Estimated by a model fitted to DFT

bcc V(100) deposited on α-Al(111)
functional: surrogate r²SCAN+rVV10
work of separation per unit area: 3.6 J m-2